## Ca6Al2Rh2O13 (space group Cm)
ML-DFT (r2SCAN) results
bulk modulus B0: 134 GPa

## ZrSi/GaSb (110) interface
ML-DFT (r2SCAN) results
areal energy density of the interface: 0.89 J/m^2